Output of a DFT surrogate for possibly hypothetical materials (not simulated directly).

| Formula | Functional | Remark | Density [g/cm³] |
|---|---|---|---|
| melt-quenched amorphous 44Al2O3–39.4La2O3–16.5BaO (mol%) | ML-r2SCAN+rVV10 | a learned potential made the glass | 4.91 |